Output of a DFT surrogate for materials that may not exist (not first-principles results).

We ran ML-r2SCAN meta-GGA on the (10-12) surface of Gd2Fe3Ga (space group P63/mmc) and found that its work function is 3.08 eV.